Machine-learning estimates, not calculations

ML-r2SCAN+rVV10 predicts that cubic La(111) on top of hexagonal Ru<sub>7</sub>B<sub>3</sub>(10-10) has a work of separation of 4.03 J/m². ML-r2SCAN+rVV10 gives cubic TmTl(100) on top of cubic PbSe(100) (remark: this method failed a lab check: work of separation) a work of separation of 1.87 J/m². ML-r2SCAN+rVV10 predicts that hexagonal TaS<sub>2</sub>(0001) on top of trigonal Sc<sub>2</sub>C(0001) has a work of separation of 4.32 J/m². ML-r2SCAN+rVV10 predicts that cubic YPt<sub>2</sub>(111) on top of cubic V<sub>3</sub>Si(100) has a work of separation of 4.04 J/m². ML-r2SCAN+rVV10 predicts that Pm-3m SrMg(111) on Pm-3m TiRu(110) has a work of separation of 2.34 J/m². ML-r2SCAN+rVV10 predicts that Fm-3m Co2FeAl(110) on I-42d CdSnP2(110) (remark: this method failed a lab check: work of separation) has a work of separation of 2.53 J/m². ML-r2SCAN+rVV10 gives Ce(001) on Ga2O3(100) (β-gallia structure) (remark: this method failed a lab check: a work of adhesion's change between two substrates) a work of separation of 1.56 J/m². ML-r2SCAN+rVV10 gives orthorhombic KCuO<sub>2</sub>(010) on top of cubic BaSnO<sub>3</sub>(100) a work of separation of 0.89 J/m². ML-r2SCAN+rVV10 gives cubic HfB<sub>12</sub>(110) on top of orthorhombic BaZnF<sub>4</sub>(010) (remark: this method failed a lab check: work of separation) a work of separation of 1.3 J/m². ML-r2SCAN+rVV10 gives tetragonal IrO<sub>2</sub>(100) on top of tetragonal Ni<sub>3</sub>P(110) a work of separation of 2.15 J/m². ML-r2SCAN+rVV10 predicts that rhombohedral RbSmS<sub>2</sub>(10-14) on top of hexagonal SrAgP(10-10) has a work of separation of 0.69 J/m². ML-r2SCAN+rVV10 gives Fm-3m PtSn2(111) on F-43m GaAs(111)A (remark: this method failed a lab check: work of separation) a work of separation of 1.25 J/m². ML-r2SCAN+rVV10 predicts that tetragonal ZrS(001) on top of rhombohedral Ga<sub>2</sub>O<sub>3</sub>(0001) (remark: this method failed a lab check: work of separation) has a work of separation of 0.65 J/m². ML-r2SCAN+rVV10 predicts that orthorhombic CrB(010) on top of cubic PtP<sub>2</sub>(100) (remark: this method failed a lab check: work of separation) has a work of separation of 3.67 J/m². ML-r2SCAN+rVV10 gives tetragonal MnPt(101) on top of rhombohedral B<sub>6</sub>O(0001) (remark: this method failed a lab check: work of separation) a work of separation of 3.28 J/m². ML-r2SCAN+rVV10 predicts that tetragonal ZnP<sub>2</sub>(001) on top of rhombohedral Bi<sub>2</sub>Te<sub>2</sub>Se(0001) has a work of separation of 0.33 J/m². ML-r2SCAN+rVV10 predicts that cubic LiAlSi(110) on top of cubic Rb<sub>2</sub>Te(110) has a work of separation of 0.49 J/m². ML-r2SCAN+rVV10 gives P-3m1 CaCd2Sb2(0001) on R-3m RbYS2(10-14) a work of separation of 0.65 J/m². ML-r2SCAN+rVV10 predicts that Cmcm TiSi2(001) on Fm-3m TbAs(100) has a work of separation of 1.34 J/m². ML-r2SCAN+rVV10 gives monoclinic Cu<sub>2</sub>GeS<sub>3</sub>(010) on top of orthorhombic Gd<sub>3</sub>NbO<sub>7</sub>(100) a work of separation of 1.21 J/m². ML-r2SCAN+rVV10 gives orthorhombic Pt<sub>2</sub>Ge<sub>3</sub>(001) on top of trigonal PdTe<sub>2</sub>(0001) a work of separation of 1.05 J/m². ML-r2SCAN+rVV10 gives cubic CoSi<sub>2</sub>(110) on top of orthorhombic K<sub>2</sub>PtS<sub>2</sub>(001) (remark: this method failed a lab check: work of separation) a work of separation of 0.51 J/m². ML-r2SCAN+rVV10 gives Pnnm Zr2Se(100) on P42/mnm TiO2(110) (remark: this method failed a lab check: work of separation) a work of separation of 1.21 J/m². ML-r2SCAN+rVV10 gives Pmc21 ScAlN2(100) [wurtzite (11-20)] on Pnma GeSe(100) a work of separation of 1.27 J/m².